Machine-learning estimates, not calculations

At the ML-predicted hybrid DFT (HSE06) level, the complex formed by a Lu-on-Hf substitution and a Sc-on-Hf substitution (Lu_Hf–Sc_Hf) in orthorhombic HfO2 (Pca2_1) shows an association energy (energy released on pairing) for (Lu_Hf-Sc_Hf)[+] from Lu_Hf[0] + Sc_Hf[+] of 0.85 eV. According to estimated hybrid DFT (HSE06), the complex formed by an As-on-Ga substitution and a Li interstitial (As_Ga–Li_i) in monoclinic Ga2O3 has an association energy (energy released on pairing) for (As_Ga-Li_i)[+] from As_Ga[0] + Li_i[+] of 0.19 eV.